Q: What does ML-r²SCAN+rVV10 with HSE06 band edges give for C2/c Nb2O5(100) on R-3c NdAlO3(10-14) (remark: 4f levels left out)?
A: The ΔE_v (Nb2O5 relative to NdAlO3) is -0.06 eV.

Q: What does ML-r²SCAN+rVV10 with HSE06 band edges give for a P-3m1 Nd2O2Se(01-11)/Fd-3m Si(100) stack, fit 2 (remark: 4f levels left out)?
A: The ΔE_v (Nd2O2Se relative to Si) is -1.51 eV.

Task: estimate the ML-r²SCAN+rVV10 with HSE06 band edges result for a P4/nmm NdOCl(001)/P-31m SrSb2O6(11-20) stack (remark: 4f levels left out).
Answer: ΔE_v (NdOCl relative to SrSb2O6) 1.01 eV

Task: estimate the ML-r²SCAN+rVV10 with HSE06 band edges result for an I-42d CuBS2(101)/Fm-3m CaS(100) stack.
Answer: ΔE_v (CuBS2 relative to CaS) 1.02 eV

Task: estimate the ML-r²SCAN+rVV10 with HSE06 band edges result for a P42/mnm MgF2(101)/P41212 TeO2(101) stack.
Answer: ΔE_v (MgF2 relative to TeO2) -2.94 eV

Q: What does ML-r²SCAN+rVV10 with HSE06 band edges give for I-42d MgGeP2(110) on P-1 HfZrO4(001) [baddeleyite (001)]?
A: The ΔE_v (MgGeP2 relative to HfZrO4) is 2.86 eV.

Task: estimate the ML-r²SCAN+rVV10 with HSE06 band edges result for a P-42m AgIn5Se8(001)/C2/c Li3TaO4(001) stack.
Answer: ΔE_v (AgIn5Se8 relative to Li3TaO4) 1.73 eV

Task: estimate the ML-r²SCAN+rVV10 with HSE06 band edges result for an I-4 BAsO4(100)/R-3m AgScO2(01-12) stack.
Answer: ΔE_v (BAsO4 relative to AgScO2) -3.92 eV